ML-RPBE gives the (310) facet of Hf4N4Sc [I4/m] a carbon adsorption energy calculated with the RPBE functional of 0.13 eV.
ML-r2SCAN gives Sr3SnSeS3 [Pmn21] a bulk modulus K of 43.8 GPa.
ML-r2SCAN with HSE06 band edges gives Zr-site Fe in BaO3Zr [R-3c] (remark: further charges may be stable) a charge-state transition level (0/−1) referenced to the VBM of 1.56 eV.
ML-r2SCAN gives AsHf11Pd2Sb2W4 [Pmmn] a ΔH_f of -0.46 eV/atom.
ML-HSE06+D3 predicts that BiBr2Li4SbSr2 [R3m] has a ΔH_f of -1.29 eV/atom.
ML-r2SCAN gives amorphous Ge66Ta20Tm14 oxynitride with 24% N (remark: a learned potential made the glass) an ε(0) of 12.1.
ML-r2SCAN gives non-crystalline Fe0.51Ga0.21Mo0.09B0.19 (remark: a learned potential made the glass; the modulus is about 15% above a fully relaxed glass's) a modulus of elasticity in tension of 146 GPa.
ML-r2SCAN predicts that the (001) facet of ordered Sr0.5Ca0.5MnO3 [P21/m] has an IP of 5.65 eV.
ML-r2SCAN with HSE06 band edges gives interstitial Al in Sr2Ge [Pnma] (in the growth that favours it most) (remark: further charges may be stable) a formation energy ΔE_f with the Fermi level at the center of the bandgap of 1.78 eV.
ML-r2SCAN with HSE06 band edges gives a Nb2AlC/GaAs(001) Schottky junction (remark: this method failed a lab check) a barrier height Φ_Bn of 0.42 eV.
ML-r2SCAN gives Cs3P2ScSe8 [P-3m1] a predicted band gap of 1.57 eV.
ML-r2SCAN+rVV10 predicts that glassy Zn0.7Hf0.15Si0.15O1.3 (remark: a learned potential made the glass) has a density (d) of 5.79 g cm⁻³.